According to ML-HSE, an aluminum monovacancy (VAl) in Al1 Ca1 Lu3 O9 Si1 (space group P2_1/c) (remark: further charges may be stable) has a transition level above valence band (0/-1) of 1.8 eV. According to ML-HSE, a tin atom occupying a lead lattice site (SnPb) in Cs2 O2 Pb1 (space group P-1) (remark: further charges may be stable) has a transition level above valence band (0/-1) of 2.5 eV.